crystal; symmetry; case; method; result
triclinic HoO2; P-1, #2; at 300 K; ML-DFT-r2SCAN; isotopically pure lattice thermal conductivity 9 W/m-K
monoclinic strontium metaphosphate (SrP2O6); P21/c, #14; at 300 K; ML-DFT-r2SCAN; isotopically pure lattice thermal conductivity 1.7 W/m-K
tetragonal Cs4Sr2U4Cr2O17; I4/mmm, #139; at 300 K; ML-r2SCAN+U; isotopically pure lattice thermal conductivity 2.9 W/m-K
SrAl12O19; P63mc; -; ML-DFT-r2SCAN; isotopically pure average lattice thermal conductivity at 300 K (r2SCAN, BTE) 5 W/m-K
YAlPtAu2O6; Pbam; at 300 K; ML-r2SCAN+U; isotopically pure lattice thermal conductivity 11 W/m-K
orthorhombic Fe2O(O2)2; Imm2, #44; at 300 K; ML-r2SCAN+U; isotopically pure lattice thermal conductivity 7 W/m-K
monoclinic Ca4SnS5; P21/m, #11; -; ML-r2SCAN+rVV10; isotopically pure average lattice thermal conductivity at 300 K (r2SCAN, BTE) 2.8 W/m-K
CaGa(PO4)2; P21/m; at 300 K; ML-r2SCAN+U; isotopically pure lattice thermal conductivity 2.6 W/m-K
hexagonal LaSbTiO6; P6322, #182; -; ML-DFT-r2SCAN; isotopically pure average lattice thermal conductivity at 300 K (r2SCAN, BTE) 6 W/m-K
PbGeWO6; P42nm; at 300 K; ML-r2SCAN+U; isotopically pure lattice thermal conductivity 3.0 W/m-K
RbMnF4; C2/c; at 300 K; ML-r2SCAN+U; isotopically pure lattice thermal conductivity 1.2 W/m-K
orthorhombic ZnSi2Ag4Te3Se4; Pnma, #62; -; ML-r2SCAN+rVV10; isotopically pure average lattice thermal conductivity at 300 K (r2SCAN, BTE) 0.3 W/m-K
YScO2(O2); P2/m; at 300 K; ML-DFT-r2SCAN; isotopically pure lattice thermal conductivity 11 W/m-K
rhombohedral Rb3Sc3SnS8; R-3m, #166; at 300 K; ML-DFT-r2SCAN; isotopically pure lattice thermal conductivity 2.3 W/m-K
monoclinic CaY2Se2S2; P2/m, #10; -; ML-DFT-r2SCAN; isotopically pure average lattice thermal conductivity at 300 K (r2SCAN, BTE) 6 W/m-K
monoclinic Li24SiSe2O18; P21, #4; at 300 K; ML-DFT-r2SCAN; isotopically pure lattice thermal conductivity 2.9 W/m-K
tetragonal MgTaWO6; P42nm, #102; at 300 K; ML-r2SCAN+U; isotopically pure lattice thermal conductivity 8 W/m-K
tetragonal KInS2; I4/mcm, #140; -; ML-r2SCAN+rVV10; isotopically pure average lattice thermal conductivity at 300 K (r2SCAN, BTE) 2.9 W/m-K
triclinic Na7Cd2Cu7HgS10; P1, #1; -; ML-DFT-r2SCAN; isotopically pure average lattice thermal conductivity at 300 K (r2SCAN, BTE) 0.7 W/m-K
tetragonal Zn2SSe; P-4m2, #115; -; ML-r2SCAN+rVV10; isotopically pure average lattice thermal conductivity at 300 K (r2SCAN, BTE) 22 W/m-K
monoclinic Cs5SiAs2Sb; P21/c, #14; temperature: 300; ML-r2SCAN+rVV10; isotopically pure average lattice thermal conductivity at 300 K (r2SCAN, BTE) 0.28 W/m-K
rhombohedral In3AsS3; R3m, #160; at 300 K; ML-DFT-r2SCAN; isotopically pure lattice thermal conductivity 2.6 W/m-K
SrSnSb2; I-42d; at 300 K; ML-DFT-r2SCAN; isotopically pure lattice thermal conductivity 0.4 W/m-K
monoclinic Os4GeSi7; Cc, #9; -; ML-r2SCAN+rVV10; isotopically pure average lattice thermal conductivity at 300 K (r2SCAN, BTE) 9 W/m-K